GaAlSiO4 (space group R3c)
functional: ML-r2SCAN meta-GGA
remark: without LO-TO splitting
highest phonon wavenumber at q = 0 (without LO–TO splitting): 1095 1/cm

CrGaCu2O4 (space group P2_1)
functional: ML-r2SCAN+U
remark: without LO-TO splitting
highest phonon wavenumber at q = 0 (without LO–TO splitting): 723 1/cm

CaSrGaTaO6 (space group F-43m)
functional: ML-PBE0
remark: without LO-TO splitting
highest phonon wavenumber at q = 0 (without LO–TO splitting): 888 1/cm

W2Os4Mn3O15 (space group R3m)
functional: ML-r2SCAN+U
remark: without LO-TO splitting
highest phonon wavenumber at q = 0 (without LO–TO splitting): 811 1/cm

BiCuO2 (space group R-3m)
functional: ML-r2SCANh
remark: without LO-TO splitting
highest phonon wavenumber at q = 0 (without LO–TO splitting): 670 1/cm

Cr2NiLuO8 (space group P2/c)
functional: ML-r2SCAN meta-GGA
remark: without LO-TO splitting
highest phonon wavenumber at q = 0 (without LO–TO splitting): 897 1/cm

BeAlHfN3 (space group Cc)
functional: ML-r2SCAN meta-GGA
remark: without LO-TO splitting
highest phonon wavenumber at q = 0 (without LO–TO splitting): 829 1/cm

Cr4O5F2 (space group C222_1)
functional: ML-r2SCAN+U
remark: without LO-TO splitting
highest phonon wavenumber at q = 0 (without LO–TO splitting): 740 1/cm